{"compound": "glassy 91.9SiO2-8.1Ta2O5 (mol%)", "method": "ML-r²SCAN", "remark": "a learned potential made the glass", "dielectric constant κ (static)": 4.9}